These calculated values have been blurred a little, so none is exact.

When the NaTa₀.₅Nb₀.₅O₃/La₀.₅Bi₀.₅InO₃ interface, pseudomorphic on BaTiO₃(001) (remark: this method failed a lab check: barrier for electrons) is treated with approximate dielectric-dependent hybrid + SOC, the conduction band offset ΔE_c (positive if lower in NaTa₀.₅Nb₀.₅O₃) is about 0.9 eV.
Entry for the PbZrO₃/Ba₀.₅Ca₀.₅HfO₃ interface, pseudomorphic on PbZrO₃(001) (remark: this method failed a lab check: barrier for electrons): approximate dielectric-dependent hybrid + SOC conduction band offset ΔE_c (positive if lower in PbZrO₃) = about 1.6 eV.
The approximate HSE06 + SOC result for the conduction band offset ΔE_c (positive if lower in In₀.₅₆₂₅Al₀.₄₃₇₅As₀.₈₇₅Sb₀.₁₂₅) of the In₀.₅₆₂₅Al₀.₄₃₇₅As₀.₈₇₅Sb₀.₁₂₅/In₀.₈₁₂₅Ga₀.₁₈₇₅P₀.₆₈₇₅Sb₀.₃₁₂₅ interface, pseudomorphic on GaSb(001) is about -0.1 eV.
The conduction band offset ΔE_c (positive if lower in AlSb) for the AlSb/AlGaSb (62.5% Al) interface, pseudomorphic on GaSb(001), according to approximate HSE06 + SOC, is -0.08 eV.
The short answer is that the approximate HSE06 + SOC conduction band offset ΔE_c (positive if lower in AlAs₀.₆₈₇₅P₀.₃₁₂₅) for the AlAsP (31.25% P)/GaAsP (25% P) interface, pseudomorphic on GaAs(001) is about 0.0 eV.
The table lists the approximate HSE06 + SOC conduction band offset ΔE_c (positive if lower in Si₀.₇₅Ge₀.₂₅) for the SiGe (25% Ge)/SiGe (50% Ge) interface, pseudomorphic on Si₀.₅Ge₀.₅(001) as 0.15 eV.
